Estimated by a model fitted to DFT

estimated HSE06 gives Cr at an interstitial site adjacent to Ta on the Hf site (Cr$_\text{i}$–Ta$_\text{Hf}$) in m-HfO$_{2}$ a pair binding energy (isolated defects minus complex) for Ta$_\text{Hf}^{0}$ + Cr$_\text{i}^{-1}$ ⇌ (Ta$_\text{Hf}$-Cr$_\text{i}$)$^{-1}$ of 0.61 eV.